Surrogate-model predictions

estimated r2SCAN+rVV10 run on cubic Ca(100) covered by cubic TiC(100) finished: work per unit area to separate the interface into two free surfaces = 1.69 J m-2
estimated r2SCAN+rVV10 run on Fm-3m Co2FeAl(110) on Pbam Bi2Al4O9(010) (remark: this method failed a lab check: work of separation) finished: work per unit area to separate the interface into two free surfaces = 0.5 J m-2
estimated r2SCAN+rVV10 run on cubic Mo3Ga(100) covered by cubic LaNi2(110) finished: work per unit area to separate the interface into two free surfaces = 3.58 J m-2
estimated r2SCAN+rVV10 run on hexagonal Pt2Ge(10-11) covered by CsCl-type SmRh(110) finished: work per unit area to separate the interface into two free surfaces = 3.13 J m-2